ML-r²SCAN with HSE06 band edges gives the VN/ZnS(001) interface (remark: this method failed a lab check) an electron barrier of 1.42 eV.